# Predictions of a model fitted to DFT for real and hypothetical materials (not first-principles results)

Q: What does ML-r²SCAN give for Y4RuIn3 [P4/mmm]?
A: The optical dielectric constant (real part, 633 nm) is 1.